Values estimated by a neural network for known or invented materials:

Formula & Symmetry & System & Functional & Remark & Result \\
\hline
GaN covered by amorphous Zr$_{0.9}$P$_{0.1}$O$_{2.05}$ & - & - & ML-r2SCAN with hybrid band edges & a learned potential made the glass; this method failed a lab check & conduction band discontinuity (Zr$_{0.9}$P$_{0.1}$O$_{2.05}$ relative to GaN) 1.6 eV \\
amorphous Mo77Ni12Hf11 & - & - & ML-r2SCAN & a learned potential made the glass & formation energy E$_f$ 0.2 eV atom⁻¹ \\
InAsF6 & R-3 & - & ML-r2SCAN & - & G 5 GPa \\
Tl(0001) on Sr-ended SrZrO3(101) (orthorhombic perovskite structure) & - & - & ML-r2SCAN+rVV10 with HSE06 band edges & - & n-type Schottky barrier height 2.1 eV \\
rhombohedral MgHfTh$_4$N$_6$ & R$\bar{3}$m & (10$\bar{1}$4) facet & ML-RPBE & - & ΔE_H (RPBE) -0.6 eV \\
tetragonal Ca$_2$AlSb$_2$F & P4$_2$/mcm & (100) facet & ML-r2SCAN+rVV10 & - & γ$_{surf}$ 0.7 J m-2 \\
monoclinic silicon(IV) selenide (SiSe$_2$) & C2/m & (001) facet & ML-r2SCAN+rVV10 & - & γ$_{surf}$ 0.1 J m-2 \\
CrPt2Cu & P4/mmm & (001) surface & ML-r2SCAN & - & work function φ 4.5 eV \\
Si covered by amorphous BeMgO$_2$ & - & - & ML-r2SCAN with hybrid band edges & a learned potential made the glass; this method failed a lab check & conduction band discontinuity (BeMgO$_2$ relative to Si) 2.0 eV \\
Cd$_{0.5625}$Mg$_{0.4375}$S$_{0.875}$Te$_{0.125}$/In$_{0.375}$Al$_{0.625}$As$_{0.25}$P$_{0.75}$ heterojunction (substrate: AlP(001)) & - & - & ML-HSE06 with spin–orbit coupling & this method failed a lab check & ΔE$_c$ (In$_{0.375}$Al$_{0.625}$As$_{0.25}$P$_{0.75}$ relative to Cd$_{0.5625}$Mg$_{0.4375}$S$_{0.875}$Te$_{0.125}$) 0.2 eV \\
MoW deposited on amorphous SiO$_2$ & - & - & ML-r2SCAN & a learned potential made the glass; this method failed a lab check & effective work function (EWF) 4.1 eV \\
amorphous Si28C36N36 at 2.856 g/cm³ & - & - & ML-r2SCAN+rVV10 & a learned potential made the glass & formation energy E$_f$ -0.4 eV atom⁻¹ \\